{"formula": "C4H4CdN4O6", "sg": "P-1", "xc": "ML-r²SCAN+rVV10", "bulk modulus [GPa]": 25}